Wherever a method is named below, the value is a machine-learned estimate of what it would give, not a calculation or measurement. Some random noise has been added.

Density functional theory with ML-predicted hybrid DFT (HSE06) puts the pair binding energy (> 0 is attractive) for neutral defects for Br_O–H_O in beta-Ga2O3 (No. 12) at 1.0 eV.
ML-predicted hybrid DFT (HSE06) puts the association energy (positive means attraction) for neutral pair from neutral constituents for the Cl(C)-B(i) complex in 3C-SiC (F-43m) at 0.0 eV.
The short answer is that the ML-predicted hybrid DFT (HSE06) binding energy for neutral pair from neutral constituents (energy cost of separating the pair) for antimony incorporated on the zirconium sublattice neighboring interstitial gold in ordered Hf<sub>0.5</sub>Zr<sub>0.5</sub>O<sub>2</sub> (Pc, monoclinic, ordered arrangement of the alloy atoms) is 3.9 eV.
Applied to a fluorine–germanium defect pair (F(O)–Ge(Ti)) in tetragonal STO, ML-predicted hybrid DFT (HSE06) gives the binding energy (positive if they attract) (between neutral defects) as about 0.82 eV.
The binding energy (positive if they attract) (between neutral defects) obtained with ML-predicted hybrid DFT (HSE06) for a Cl(S)-Nᵢ pair in 2H-WS₂ is 0.1 eV.
Within the ML-predicted hybrid DFT (HSE06) approximation, the complex binding energy (neutral pair from neutral constituents, energy cost of separating the pair) for a substitutional Sn impurity at the Ga site next to interstitial Pd in GaAs takes the value about 0.3 eV.
For Nb in an interstitial position next to a Ba substitutional on Zn in ZnSe, the binding energy for neutral defects (positive = bound) expected from ML-predicted hybrid DFT (HSE06) is 0.81 eV.
Within the ML-predicted hybrid DFT (HSE06) approximation, the pair binding energy (neutral pair from neutral constituents, positive if bound) for a Sb–Bi defect pair (SbO–BiO) in rutile germanium(IV) oxide (P42/mnm) takes the value -0.4 eV.
